Surrogate-model predictions for real and hypothetical materials (not first-principles results):

compound	space group	case	method	remark	result
BiTaO4	Pnc2	-	ML-PBE0	-	estimated VBM–CBM gap 5.04 eV
gadolinium hafnate (Gd2Hf2O7)	Pmm2	300 K	ML-r2SCAN	-	isotopically pure lattice thermal conductivity 2.16 W/(m K)
O3As3Cl3(20-1) surface	C2/c	-	ML-r2SCAN+D4	-	surface energy σ 0.14 J/m^2
Hf-In-Ga compound Hf6InGa	P4/mmm	-	ML-r2SCAN	-	free-carrier plasma frequency 3.43 eV
WSi (tungsten silicide)	Pm-3m	-	ML-r2SCAN	-	E_form 0.15 eV atom⁻¹
La3NiAlO7 (lanthanum nickel aluminum oxide)	P63	(10-10) slab	ML-r2SCAN	-	surface energy σ 1.11 J/m^2
La3Y3Si2C2	C2/c	-	ML-r2SCAN+rVV10	-	estimated VBM–CBM gap 0.00 eV
LiNb5Ru6	Immm	-	ML-r2SCAN, quasi-harmonic to first order	-	r2SCAN-calculated average linear thermal expansivity at room temperature 7.3 10⁻⁶/K
Sr6Sc2W3O18 (strontium scandium tungsten oxide)	R-3m	-	ML-r2SCAN	-	B0 148 GPa
amorphous (SiO2)0.639(La2O3)0.177(Al2O3)0.143(Ta2O5)0.041	-	-	ML-r2SCAN	a learned potential made the glass	estimated E_gap (incl. tail states) 4.35 eV
InP–In0.1875Al0.8125As0.625Sb0.375 heterointerface (substrate: InP(110))	-	-	ML-HSE06 + spin-orbit coupling	this method failed a lab check	valence band lineup (InP measured from In0.1875Al0.8125As0.625Sb0.375) -0.49 eV
Pna21 MgSiN2(010) on Pm-3m CsPbF3(110)	-	-	ML-r2SCAN+rVV10 with HSE06 band edges	-	valence band lineup (MgSiN2 measured from CsPbF3) -0.90 eV
Hf5Si3–Si(100) interface, with Zr segregation	-	-	ML-r2SCAN with HSE06 band edges	this method failed a lab check	Schottky barrier to the conduction band 0.27 eV
LaDyGe3 (lanthanum dysprosium germanide)	Cmcm	-	ML-r2SCAN	4f levels left out	estimated VBM–CBM gap 0.00 eV
Ba-Ni-Sn compound Ba2Ni3Sn	R-3m	(0001) slab	an ML model of the study of adsorption in HSE06 (starting from r2SCAN's structures)	-	ΔE_ads(CO) at the HSE06 level -2.08 eV
TaC(100) [Fm-3m] contact on BAs(110) [F-43m]	-	-	ML-r2SCAN+rVV10 with HSE06 band edges	this method failed a lab check	Schottky barrier to the conduction band 1.50 eV